Provenance: each value below was estimated by a machine-learned model emulating the named method, and none was calculated or measured. Some random noise has been added.

The short answer is that the surrogate HSE association energy (neutral pair from neutral constituents, > 0 is attractive) for a Zr–Na defect pair (Zr_{Si}–Na_{Si}) in zinc-blende Si0.5Ge0.5 (F-43m, cubic, alloy in an ordered configuration) is about 2.1 eV.
Surrogate HSE binding energy for neutral pair from neutral constituents (positive if bound) for Sr$_{\mathrm{Ge}}$-N$_{\mathrm{i}}$ in zinc-blende Si$_{0.5}$Ge$_{0.5}$ (F-43m, an ordered alloy): 2.60 eV.
In this work, the pair binding energy (neutral defects, isolated defects minus complex) for Cr at an interstitial site complexed with Pd at an interstitial site (Crᵢ–Pdᵢ) in Ge at the surrogate HSE level is 0.9 eV.
Modelling Sc on Si's site next to vanadium on Si's site in diamond cubic Si (Fd-3m) with surrogate HSE, one finds that the binding energy (isolated defects minus complex) for neutral pair from neutral constituents is about 3.41 eV.
Evaluating the incremental binding energy (separate cluster and interstitial minus the combined complex, all neutral) for the complex formed when an extra tungsten atom between lattice sites joins the vacancy-centred Mg4V cluster in diamond cubic Si (Fd-3m) with surrogate HSE gives 1.90 eV.
The overall cluster binding energy (all species neutral, positive when more stable than the fully separated parts) obtained with surrogate HSE for a vacant site bordered by two Al and one P in substitutional positions in silicon (Si) is 4.21 eV.
Going by surrogate HSE, the incremental interstitial binding energy for one sulfur atom in an interstitial position held at a dopant-vacancy complex of composition Se3V in germanium (Ge) (remark: all defects neutral) should be 1.57 eV.
Within surrogate HSE, the binding energy (neutral defects, positive if bound) for Pt(Ge)-Sr(Ge) in zincblende Si₀.₅Ge₀.₅ (ordered alloy) comes to 0.89 eV.
The surrogate HSE result for the trapping energy (energy released when the neutral cluster binds one more neutral interstitial) of the vacancy-centred Al2V cluster in diamond-cubic Ge (Fd-3m, No. 227) with an interstitial iron atom attached is 2.95 eV.
With the surrogate HSE functional, the binding energy (positive if they attract) (between neutral defects) for a H_{i}-Bi_{Si} pair in elemental silicon-I works out to 0.52 eV.
Within the surrogate HSE approximation, the binding energy (positive if they attract) (between neutral defects) for a pair made of O at an interstitial site and vanadium incorporated on the Ge sublattice in zinc-blende SiGe (an ordered alloy) takes the value about 1.86 eV.
This section concerns Sb on Ge's site next to interstitial Nb in diamond-cubic Ge (Fd-3m), whose association energy for neutral defects (isolated defects minus complex) in surrogate HSE is about 0.4 eV.
The short answer is that the surrogate HSE interstitial detachment energy (cost of moving the added interstitial far from the cluster, all species neutral) for an interstitial zinc atom held at a single S3V defect in silicon is 2.6 eV.
